monolayer arsenene on a Mo (110) electrode
functional: ML-r²SCAN+rVV10 with HSE06 band edges
remark: this method failed a lab check
barrier height ΦBn: 0.83 eV

monolayer h-BN on a Sn (101) electrode
functional: ML-r²SCAN+rVV10 with HSE06 band edges
remark: this method failed a lab check
barrier height ΦBn: 2.82 eV

monolayer BiOBr on a Cu (100) electrode
functional: ML-r²SCAN+rVV10 with HSE06 band edges
remark: this method failed a lab check
barrier height ΦBn: -0.51 eV

monolayer WSi2N4 on a Fe (110) electrode
functional: ML-r²SCAN+rVV10 with HSE06 band edges
remark: this method failed a lab check
barrier height ΦBn: 0.93 eV

monolayer α-In2Se3 (octahedral In down) on a graphite electrode
functional: ML-r²SCAN+rVV10 with HSE06 band edges
remark: this method failed a lab check
barrier height ΦBn: -0.17 eV

monolayer MoSSe (Se side down) on an Ir (111) electrode
functional: ML-r²SCAN+rVV10 with HSE06 band edges
remark: this method failed a lab check
barrier height ΦBn: 1.02 eV

monolayer WS2 on a VTe2 electrode
functional: ML-r²SCAN+rVV10 with HSE06 band edges
remark: this method failed a lab check
barrier height ΦBn: 1.06 eV

monolayer Bi2Te3 on Y(10-10)
functional: ML-r²SCAN+rVV10 with HSE06 band edges
remark: this method failed a lab check
barrier height ΦBn: -0.54 eV